Estimates for ideal, clean interfaces

When P-3m1 PtSe2(0001) on Pm-3m TbMg(100) is calculated with surrogate r2SCAN+rVV10, the work of separation is 2.77 J/m².
We ran surrogate r2SCAN+rVV10 on Ni(111) on HfSiO4(101) (zircon structure) (remark: this method failed a lab check: a work of adhesion's change between two substrates) and found that its work of separation is 1.46 J/m².
We ran surrogate r2SCAN+rVV10 on a SrPd₅(0001)/Au(111) stack and found that its work of separation is 2.78 J/m².
When Fm-3m Pb(110) on I4/mmm TiAl3(101) is calculated with surrogate r2SCAN+rVV10, the work of separation is 1.84 J/m².